# Neural-network predictions

crystal	symmetry	functional	predicted bandgap [eV]
Se2Ag2BiGe	P-6m2	ML-HSE06 hybrid DFT	0.00
Ga2BN3	Imm2	ML-G0W0 with spin-orbit coupling	3.97